Rough figures, taken from calculations and perturbed at random.

According to approximate HSE06, the barrier to long-range migration in three dimensions for N migration by the vacancy mechanism in Si (Fd-3m, diamond-cubic, on Si's site, paired with a vacancy of Si, charge -1, unpaired electrons: 2) equals 2.9 eV.
The approximate r2SCAN+rVV10 with HSE06 band edges number for the valence band discontinuity ΔE_v (positive if higher in PtSeTe) of 1L-ZrSe2/1L-PtSeTe (remark: unreliable, as it has next to no gap; this method failed a lab check: barrier for holes) is 1.27 eV.
For ZnS0.1875Se0.4375Te0.375/ZnSe on GaAs(001), approximate HSE06 with spin–orbit coupling gives the valence band discontinuity ΔE_v (positive if higher in ZnS0.1875Se0.4375Te0.375) as about 0.7 eV.
For reference, the approximate r2SCAN+rVV10 with HSE06 band edges conduction band discontinuity ΔE_c (positive if higher in InP) for an InP(110)/BAs(110) heterostructure is about -1.1 eV.
The mean segregation energy ΔE_seg per point defect for a Σ13(510) GB in Cu (configuration 2) containing a monovacancy at the compressed site, according to approximate r2SCAN+rVV10 (VASP, on a learned potential's structure, cutoff ev: 450, mesh ang: 32), is about -2.0 eV.
Approximate r2SCAN+rVV10 | Rb2TeCl6(110) covered by InP(110) | work of separation (WoS) | about 0.90 J/m^2
Question: For a defect pair of a N dopant on an O site and a Sc dopant on a Zr site in monoclinic ZrO2 (remark: N_O–Sc_Zr(+4) may not be converged; the host may rearrange around N_O–Sc_Zr(+3)), what is the transition level (4+/3+) above E_v in approximate HSE06? Answer: about 1.05 eV.
For a system consisting of a defect pair of a Nb dopant on a Ti site and a vacancy on the Ti sublattice in tetragonal SrTiO3 (I4/mcm, no. 140) (remark: sensitive to the host's soft mode; the perfect host can distort, which the reference lacks; Nb_Ti–v_Ti can rearrange into a lower defect), the approximate HSE06 metastable double acceptor level (-/2-) below E_c is 1.74 eV.
Question: For Au migration by the vacancy mechanism in Ti (P63/mmc, hcp, on Ti's site, paired with a vacancy of Ti), what is the upper-bound estimate of the three-dimensional migration energy barrier in approximate r2SCAN? Answer: about 0.8 eV.
[approximate r2SCAN+rVV10 with HSE06 band edges] The conduction band discontinuity ΔE_c (positive if higher in WSTe) for 1L-WSTe/1L-SnSe2 (remark: unreliable, as it has next to no gap) is about 1.8 eV.
[approximate r2SCAN] The E_seg (relative to bulk Al0.25Ga0.75As) for Se in place of As at the interface of Al0.25Ga0.75As on GaAs(001) (0.78×10¹⁴ per cm²) is about -0.04 eV.
In the approximate r2SCAN+rVV10 with HSE06 band edges description of 1L-W0.75Mo0.25Se2/1L-HfNCl (remark: this method failed a lab check: barrier for holes), the valence band discontinuity ΔE_v (positive if higher in HfNCl) is about -1.8 eV.
The entry for a Σ3(112) grain boundary in W with H at interstitial site 1 and substitutional Si at the loose site, in a 3-fold supercell records the approximate r2SCAN (VASP, on a learned potential's structure, cutoff ev: 450, mesh ang: 32, semicore: True) mean segregation energy ΔE_seg per point defect as -0.19 eV.
Approximate HSE06 acceptor ionization energy (0/-) for a defect pair of an Y dopant on an Al site and a vacancy on the Al sublattice in corundum (Al2O3) (remark: Y_Al–v_Al can rearrange into a lower defect): about 1.43 eV.
We report the approximate r2SCAN+rVV10 with HSE06 band edges valence band discontinuity ΔE_v (positive if higher in WSSe) for 1L-ZrSeS/1L-WSSe (remark: this method failed a lab check: barrier for holes) as 0.80 eV.
